Learned estimates of DFT results for materials that may not exist (not simulated directly).

Nb6Mo5Cr (Immm, No. 71) | ML-r2SCAN meta-GGA | modulus of rigidity 75 GPa
Hg2SiTe4 (I-4, No. 82), temperature: 300 | ML-r2SCAN+rVV10 | isotropic average of the lattice thermal conductivity tensor at 300 K without isotopic disorder (phonon Boltzmann equation, r2SCAN meta-GGA) 1.1 W/(m K)
Pt6Sb2P (P-62m, No. 189) | ML-r2SCAN meta-GGA | plasma frequency ω_p 4.1 eV
mercury(II) metavanadate (P1, No. 1) | ML-r2SCAN meta-GGA | electron effective mass 3 m_0
RbCdGaSb2 (P2/m, No. 10) | ML-r2SCAN+rVV10 | ΔE_f -0.3 eV atom⁻¹
Rb2NiPt2O6 (C2/m, No. 12) | ML-r2SCAN meta-GGA | hole eff. mass 7 m_0
VMn3C8Si4 (Pm-3m), (110) surface | ML-r2SCAN meta-GGA | surface energy γ 1.7 J m-2
SrSnO3(001) (orthorhombic perovskite type)/Ir(111) interface | ML-r2SCAN+rVV10 with HSE06 band edges | electron barrier height 0.7 eV
ScMnCrMoO6 (P-62c) | ML-r2SCAN+U | electron effective mass 4 m_0
Mg2Co (I4/mmm, No. 139), (101) facet | ML-RPBE | O adsorption energy (RPBE) -1.6 eV
lanthanum iron borate (R32, No. 155), (10-14) facet | ML-r2SCAN+U+rVV10 | surface energy γ 1.1 J m-2
Ag2CaPuCl8 (P-1) | ML-r2SCAN+rVV10 | electron effective mass 18 m_0
RuCuZn2 (P4/mmm), (104) surface | ML-r2SCAN meta-GGA | work function Φ 4.7 eV
a-YGaSiMgOx (Y:Ga:Si:Mg = 41:31:17:11) | ML-r2SCAN meta-GGA (remark: a learned potential made the glass) | estimated band gap E_g including band-tail states 4.0 eV
Sr4Sb2Te (I-42d, No. 122), (100) facet | ML-r2SCAN+rVV10 | surface energy γ 0.7 J m-2
LiCaFeNi (Pm, No. 6) | ML-r2SCAN, quasi-harmonic to first order | mean linear thermal expansion coefficient at 300 K from r2SCAN 18 ×10⁻⁶ K⁻¹
In0.0625Al0.5625Ga0.375N–In0.375Al0.625N heterointerface on Al0.625Ga0.375N(0001) | ML-HSE06 with spin–orbit coupling (remark: this method failed a lab check) | conduction band step from In0.0625Al0.5625Ga0.375N to In0.375Al0.625N -0.9 eV
AlMoSbO6 (P-31c, No. 163), (2-1-12) facet | ML-r2SCAN meta-GGA | surface energy γ 1.2 J m-2
Al0.5625Ga0.4375Sb–InP0.375Sb0.625 heterointerface on InAs(110) | ML-HSE06 with spin–orbit coupling (remark: this method failed a lab check) | conduction band step from Al0.5625Ga0.4375Sb to InP0.375Sb0.625 -0.7 eV
YNi/Si(100) Schottky contact | ML-r2SCAN with HSE06 band edges (remark: this method failed a lab check) | electron barrier height 0.3 eV
B3AlP4 (P-43m, No. 215), B-on-Al antisite (B_Al), defect formation energy minimized over growth conditions | ML-r2SCAN with HSE06 band edges (remark: further charges may be stable) | formation energy for E_F in the middle of the band gap 0.8 eV
MnAuTe4 (C2/m, No. 12), (001) facet | ML-RPBE | surface energy γ 0.0 J m-2
R-3 La4Ti3O12(10-14) on Cmcm HfGe2(021) | ML-r2SCAN+rVV10 (remark: this method failed a lab check) | interfacial work of separation 1.3 J m-2
Ti2In5/6H-SiC(0001) Schottky contact | ML-r2SCAN with HSE06 band edges (remark: this method failed a lab check) | electron barrier height 1.0 eV
Au5Pd4Ag (P4/mmm, No. 123) | ML-r2SCAN meta-GGA | ΔE_f -0.1 eV atom⁻¹
ScRh3Ge2 (Imma, No. 74), (211) facet | ML-r2SCAN meta-GGA | work function Φ 4.5 eV
TiSn3 (Pm-3m), (211) surface | ML-r2SCAN meta-GGA | work function Φ 4.1 eV
anti-ThCr2Si2-type La2BiO2(101) on a WO2(10-1) (P21/c) substrate | ML-r2SCAN+rVV10 (remark: this method failed a lab check) | interfacial work of separation 1.5 J m-2
Pd3H (Cm), (041) surface | ML-r2SCAN meta-GGA | work function Φ 5.1 eV
cadmium sulfide (Fm-3m, No. 225), Si at the S position (Si_S) | ML-r2SCAN with HSE06 band edges (remark: further charges may be stable) | ε(−1/0) − E_v 1.2 eV
Fm-3m VH2(111) on P63mc ZnS(0001)A [4H polytype] | ML-r2SCAN+rVV10 with HSE06 band edges (remark: this method failed a lab check) | electron barrier height 1.6 eV
In3Se2S (Pnnm, No. 58) | ML-r2SCAN and r2SCAN+rVV10 | high-frequency dielectric constant ε_∞ 9